Values estimated by a neural network for materials that may not exist (not first-principles results):

We ran ML-r2SCAN with HSE06 band edges on Sb on the Sn site in kesterite Ag<sub>2</sub>CdSe<sub>4</sub>Sn (in the growth regime where the defect forms most readily) (remark: further charges may be stable) and found that its ΔH<sub>f</sub> (E<sub>F</sub> = E<sub>VBM</sub> + E<sub>g</sub>/2) is 0.5 eV.
We ran ML-r2SCAN+rVV10 with HSE06 band edges on monolayer α-In2Se3 (tetrahedral In down) on Ni(100) (remark: this method failed a lab check) and found that its Φ<sub>Bn</sub> is 0.2 eV.